# Properties predicted by machine learning (not simulated directly)

Calculations on In2Se (P-3m1) with ML-r²SCAN yield a resistivity at 300 K of 37.3 μΩ cm.
Calculations on LiZn(110)/MoSe2(0001) with ML-r2SCAN+rVV10 (remark: this method failed a lab check) yield a work of separation of 0.55 J/m².
With ML-r2SCAN, from the Fermi surface, we obtain for Ru2Mg3La3 (C2/m) a mean plasma frequency of 2.74 eV.
With ML-r2SCAN+rVV10, we obtain for Cu6Sn5(100)/VIr3(110) (remark: this method failed a lab check) a work of separation of 3.90 J/m².
With ML-r2SCAN with HSE06 band edges, we obtain for TiPt3 deposited on 6H-SiC(0001) (remark: this method failed a lab check) an electron barrier of 1.64 eV.
Calculations on Ba3Li2Ac6Pt15 (C2) with ML-r²SCAN yield a bulk modulus of 87 GPa.
Calculations on VFrB2O6 (Pmn21) with ML-r²SCAN yield a hole mass of 4.0 m_e.
Calculations on V2CSb (P63/mmc) with ML-r²SCAN yield a bulk modulus of 153 GPa.
With ML-r2SCAN with HSE06 band edges, we obtain for the point defect N_O in CaC2O2N2 (R3c) (remark: further charges may be stable) a transition level above valence band (+1/0) of 0.63 eV.
With ML-HSE, we obtain for C8H18MnN16O6 (P-1) an estimated band gap of 2.76 eV.
Calculations on Cu2Si2O7 (P-1) (at T = 300 K) with ML-r2SCAN+U yield an isotopically pure lattice thermal conductivity of 8.4 W/(m K).
With ML-r2SCAN+rVV10, we obtain for KAg3ZrS4 (P-43m) a shear modulus of 9.8 GPa.
With ML-GGA-PBEsol, we obtain for V2Ta2TiB6 (Cmmm) an estimated band gap of 0.00 eV.
With ML-HSE, we obtain for the Zn2Si2AsP3(100) surface (C2) (from the bulk band edges) an ionization potential of 5.97 eV.
Calculations on Au(111) on Hf-ended SrHfO3(010) (orthorhombic perovskite structure) with ML-r2SCAN+rVV10 with HSE06 band edges yield an electron barrier of 3.30 eV.
Calculations on the Ni4Cu4Ta2N2O9(01-12) surface (P3) with ML-r²SCAN yield a surface energy of 0.93 J/m2.
With ML-r²SCAN, we obtain for melt-quenched amorphous AlLuHfOx (Al:Lu:Hf = 88:7:5) (remark: a learned potential made the glass) a static dielectric constant of 9.4.
With ML-DFT-LDA, we obtain for the Ti6Al5SiW2(110) surface (I4/mcm) a work function of 4.55 eV.
With ML-r2SCAN with HSE06 band edges, we obtain for the point defect Hg_i in PtHgMgO4 (Imma) (remark: further charges may be stable) a transition level above valence band (+1/0) of 1.78 eV.
With ML-r2SCAN+rVV10, we obtain for RhCa3As (Pnma) a plasma frequency of 1.31 eV.
Calculations on the Pd9Sc2Th(01-18) surface (R-3m) with ML-r²SCAN yield a surface energy of 1.49 J/m2.
With ML-r²SCAN, we obtain for the a-SiO2/a-HfO2 heterostructure with a ternary oxide interlayer of 75 cation% Al and 25 cation% Mo (remark: a learned potential made the glass; this method failed a lab check; the HfO2 is largely crystalline) a threshold shift of 0.130 V.
With ML-RPBE, we obtain for the Sc12Ba2Ge6N(010) surface (Pmm2) an adsorption energy of S by RPBE of -2.72 eV.
With ML-r²SCAN, we obtain for K3LaP2O8 (P21/m) a shear modulus of 27.8 GPa.
With ML-r2SCAN+rVV10, we obtain for Cu6Sn5(001)/Sr3BiN(110) (remark: this method failed a lab check) a work of separation of 1.28 J/m².
With ML-r²SCAN, we obtain for La2Sn5 deposited on 3C-SiC(110) an interface energy of 2.00 J/m².
With ML-HSE06 with spin–orbit coupling, we obtain for the junction between ZnS1−xTex (x = 0.625) and AlAs grown on GaAs(001) (remark: this method failed a lab check) an electron barrier from the first layer into the second of -0.19 eV.
With ML-r²SCAN, we obtain for Rb2LiNd(BO3)2 (Pbcm) (at 300 K) an isotopically pure lattice thermal conductivity of 1.16 W/(m K).
With ML-r2SCAN+rVV10, we obtain for the PbF2(110) surface (Pnma) a surface energy of 0.48 J/m2.
With ML-r²SCAN, we obtain for Ga2Ir3Ac (P6/mmm) a resistivity at 300 K of 21.5 μΩ cm.
Calculations on amorphous SiO2/HfO2 with an oxide layer of 50% Tb and 50% P with ML-r²SCAN (remark: a learned potential made the glass; this method failed a lab check; the HfO2 is largely crystalline) yield a threshold shift of -0.333 V.
With ML-r²SCAN, we obtain for the (10-10) surface of La3MnAlS7 (P63) a surface energy of 0.73 J/m2.